orthorhombic lithium indium sulfide, S-on-In antisite (S_In) / ML-r²SCAN with HSE06 band edges (remark: further charges may be stable) / ε(−1/0) − E_v 1.76 eV
CdMgSe (Cd content 75%)/InAlP (In content 75%) heterostructure, coherently strained to (001)-oriented ZnTe / ML-HSE06 with spin–orbit coupling (remark: this method failed a lab check) / ΔE_v (Cd0.75Mg0.25Se relative to In0.75Al0.25P) -0.64 eV
triclinic MgSn2Cl6 (space group P-1, #2) / ML-r²SCAN / predicted energy gap 3.59 eV
glassy Ge31Sb25Se44 / ML-r²SCAN+rVV10 (remark: a learned potential made the glass) / mass density 5.11 g/cm³
triclinic MgSiGeO5 (space group P-1, #2) / ML-r²SCAN / incompressibility 149 GPa
glassy Ge31Si14As11Se34S10 / ML-r²SCAN+D3 (remark: a learned potential made the glass) / E_form -0.14 eV per atom
orthorhombic Mn3B (space group Pmmn, #59) / ML-r²SCAN / plasma energy ħω_p 1.97 eV
AlGaN (Al content 50%)/InAlN (In content 18.75%) heterostructure, coherently strained to (0001)-oriented ZnO / ML-HSE06 with spin–orbit coupling (remark: this method failed a lab check) / ΔE_v (Al0.5Ga0.5N relative to In0.1875Al0.8125N) 0.06 eV
CaYAl3O7 (space group P21), (10-1) surface / ML-r²SCAN / ionization potential 6.39 eV
Th6Mg5Pa4N15 (space group P3m1), (02-21) surface / ML-r²SCAN / E_vac − E_F 2.59 eV
monolayer tungsten diselenide/a-Nb0.9Al0.1O2.4 interface / ML-r²SCAN with hybrid band edges (remark: a learned potential made the glass; this method failed a lab check) / ΔE_c (Nb0.9Al0.1O2.4 relative to WSe2) -0.45 eV
amorphous Y39Sb36Ta25 oxide / ML-r²SCAN (remark: a learned potential made the glass) / E_form -2.79 eV per atom
InGaSb2/a-La0.8Al0.2O1.5 interface / ML-r²SCAN with hybrid band edges (remark: a learned potential made the glass; this method failed a lab check) / ΔE_c (La0.8Al0.2O1.5 relative to InGaSb2) 3.06 eV
monoclinic AlWO2Br4 (space group C2/m, #12) / ML-r²SCAN / rigidity modulus 21.3 GPa
lithium phosphate (110) (lithiophosphate structure)/platinum(001) interface / ML-r²SCAN+rVV10 with HSE06 band edges / n-SBH 5.22 eV
rubidium fluoride (100) [Fm-3m]/copper aluminum disulfide (101) [I-42d] interface / ML-r²SCAN+rVV10 with HSE06 band edges / ΔE_v (RbF relative to CuAlS2) -2.27 eV
Rb2SiP2 (space group Ibam) / ML-r²SCAN and r²SCAN+rVV10 / static dielectric constant 9.0
triclinic Li3SnB5O10 (space group P-1, #2) / ML-r²SCAN / effective mass of electrons 2.15 mₑ
monoclinic Au4Ni (21-1) surface (space group P2_1/m, #11) / ML-r²SCAN / E_vac − E_F 5.15 eV
SrMg2N2(10-11) [P-3m1]/titanium dioxide (110) [P4_2/mnm] interface / ML-r²SCAN+rVV10 with HSE06 band edges / ΔE_v (SrMg2N2 relative to TiO2) 2.40 eV
rhombohedral P6MnSe10 (0001) surface (space group R-3m, #166), from the bulk band edges / ML-HSE / ionization potential 5.26 eV
Pbcn W2C(111) on Pmn21 Cu2ZnSiS4(110), fit 2 / ML-r²SCAN+rVV10 with HSE06 band edges (remark: this method failed a lab check) / n-SBH 1.51 eV
rhombohedral ordered Ga0.25Al0.75As (space group R3m, #160), As monovacancy (V_As) / ML-DD-RSH-CAM (remark: further charges may be stable) / ε(−1/0) − E_v 1.33 eV
amorphous Y71Zr29 oxide / ML-r²SCAN+rVV10 (remark: a learned potential made the glass) / E 121 GPa